Machine-learning estimates, not calculations

We ran estimated r2SCAN+rVV10 on the Fe2P-type Pd$_2$Si(10$\bar{1}$0)/hexagonal CdS(10$\bar{1}$0) interface (remark: this method failed a lab check: work of separation) and found that its work of separation is 1.1 J/m².
We ran estimated r2SCAN+rVV10 on the A15 Cr$_3$Si(110)/face-centered cubic Pb(111) interface and found that its work of separation is 2.8 J/m².
We ran estimated r2SCAN+rVV10 on the antifluorite Rh$_2$P(110)/orthorhombic Ru$_5$Si$_3$(110) interface and found that its work of separation is 4.3 J/m².
When Pm-3n Mo3Si(110) on Pm-3m RuAl(100) is calculated with estimated r2SCAN+rVV10, the work of separation is 5.8 J/m².
We ran estimated r2SCAN+rVV10 on P42/mnm CoGa3(001) on Fm-3m PbS(100) (remark: this method failed a lab check: work of separation) and found that its work of separation is 1.3 J/m².
We ran estimated r2SCAN+rVV10 on the NaCl-type HoS(100)/tetragonal Ti$_5$Te$_4$(110) interface and found that its work of separation is 0.8 J/m².
We ran estimated r2SCAN+rVV10 on P63/mmc Be(0001) on Pm-3m TmIn3(100) and found that its work of separation is 2.2 J/m².
When I4/mmm TiGa3(001) on R-3m SrCN2(11-20) is calculated with estimated r2SCAN+rVV10 (remark: this method failed a lab check: work of separation), the work of separation is 1 J/m².
When R-3m BaTiF6(01-12) on Fm-3m CaO(100) is calculated with estimated r2SCAN+rVV10, the work of separation is 0.4 J/m².
When orthorhombic PbBr2(100) covered by hexagonal BaNiO3(11-20) is calculated with estimated r2SCAN+rVV10, the work of separation is 1.1 J/m².
We ran estimated r2SCAN+rVV10 on the rhombohedral TlBiTe$_2$(01$\bar{1}$2)/C54 RuAl$_2$(001) interface and found that its work of separation is 1.4 J/m².
We ran estimated r2SCAN+rVV10 on the CsCl-type TiRe(100)/cubic SrF$_2$(110) interface (remark: this method failed a lab check: work of separation) and found that its work of separation is 0.7 J/m².
We ran estimated r2SCAN+rVV10 on the cubic HfW$_2$(100)/rhombohedral NiS(11$\bar{2}$0) interface and found that its work of separation is 4.2 J/m².
When the tetragonal FePt(101)/cubic LiCl(100) interface is calculated with estimated r2SCAN+rVV10 (remark: this method failed a lab check: work of separation), the work of separation is 0.4 J/m².
When Fm-3m Xe(111) on R-3m NaInS2(10-14) is calculated with estimated r2SCAN+rVV10, the work of separation is 0.2 J/m².
When the NaCl-type LaBi(100)/tetragonal MoSi$_2$(001) interface is calculated with estimated r2SCAN+rVV10, the work of separation is 1.7 J/m².
We ran estimated r2SCAN+rVV10 on the tetragonal TiH$_2$(112)/body-centered cubic Mo(111) interface and found that its work of separation is 3.3 J/m².
We ran estimated r2SCAN+rVV10 on the SiC(110) (F$\bar{4}$3m)/sulvanite-type Cu$_3$TaTe$_4$(110) interface and found that its work of separation is 1 J/m².
When the monoclinic SrBiO$_3$(011)/trigonal MgAl$_2$C$_2$(0001) interface is calculated with estimated r2SCAN+rVV10, the work of separation is 1.6 J/m².
When the WC-type ZrTe(10$\bar{1}$1)/tetragonal NbAs(103) interface is calculated with estimated r2SCAN+rVV10, the work of separation is 2.2 J/m².
When the D03 LaMg$_3$(110)/tetragonal ZnGa$_2$Se$_4$(100) interface is calculated with estimated r2SCAN+rVV10 (remark: this method failed a lab check: work of separation), the work of separation is 1.4 J/m².
When I4/mcm Ir3Si(101) on C2/c CaGa4O7(100) is calculated with estimated r2SCAN+rVV10 (remark: this method failed a lab check: work of separation), the work of separation is 2.2 J/m².
When the orthorhombic NiSi(001)/hexagonal TiSe(10$\bar{1}$0) interface is calculated with estimated r2SCAN+rVV10, the work of separation is 1.5 J/m².
We ran estimated r2SCAN+rVV10 on the cubic VN(100)/rhombohedral CdCN$_2$(11$\bar{2}$0) interface (remark: this method failed a lab check: work of separation) and found that its work of separation is 1 J/m².